Estimates for ideal, clean interfaces

Within surrogate r²SCAN+rVV10, Tl (0001) bonded to Mo-ended MoB2 (0001) (remark: this method has passed no lab check, and failed one on pairs that react) is found to have an ideal work of separation (W_sep) of 2.2 J m⁻².

cubic ZrRh3 (111) on β′-NbRu (110) was studied in surrogate r²SCAN+rVV10, where its separation work equals 5 J m⁻².

hexagonal Mg (10-10) on trigonal SiTe2 (0001) was studied in surrogate r²SCAN+rVV10, where its separation work equals 1.2 J m⁻².

cubic V3Si (111) on bcc Li (110) was studied in surrogate r²SCAN+rVV10, where its separation work equals 2 J m⁻².

Within surrogate r²SCAN+rVV10, cubic ScSe (100) on fcc Au (110) is found to have a separation work of 1.9 J m⁻².

Within surrogate r²SCAN+rVV10, Fm-3m Pt(110) on Pm-3m ScPt(111) is found to have a separation work of 5.2 J m⁻².